Estimates, from a fitted model

ML-estimated cell parameter a [Å]
Co2SnB (P63/mmc): 4.821
Ti4.896Ge0.4476Si2.5364Al0.12 (P63/mcm): 7.53
Zn2Cu (I4/mcm): 6.35
Ti0.54Zn0.46N (Fm-3m): 4.464
DyPd2C2 (P4/mbm): 4.154
SnNi3N (Pm-3m): 4.043
Zn0.0594Mn0.9306Cu1.02As0.99 (P4/nmm): 3.784
Sr2Cr0.88Re1.12O6 (Fm-3m): 6.58
Ce3B0.05In0.95Pt0.92 (Pm-3m): 8.14
SrTiSi (P4/nmm): 4.158
SmCu0.4Si1.6 (P63/mmc): 4.470
Rb3KTe2O8 (P-3m1): 5.932
ScRh3Si (Pm-3m): 4.583
MgBiPbF (P4/nmm): 4.037
SnC2S2(OF)6 (R-3): 6.46
Ge0.03Si0.97 (Fd-3m): 6.43
Nd2ZnO4 (I41/amd): 4.477
SrMn6Ge6 (P6/mmm): 5.640
Ca3CsMnN3 (Fm-3m): 8.35
EuZnAl2 (I4/mmm): 4.460
Cs2KAlF6 (Fm-3m): 9.09
SnNO3 (Pm-3m): 5.785
Al2Na2Bi2S3Cl8 (P-62c): 9.72
NdPd2Cd2 (I4/mmm): 4.557
Hf3Al0.76Si1.24 (P4/mbm): 7.30
Tc2Cl (P63/mmc): 3.617
Co2.64MnGa0.36 (F-43m): 5.854
YbAl8Ni4 (I4/mmm): 8.84
SiP6 (Pm-3m): 6.48
YSiPt (P-6m2): 4.834
Rh0.9Ir0.1Te2 (P-3m1): 4.336
Ti3.18Ge0.82 (Pm-3n): 5.711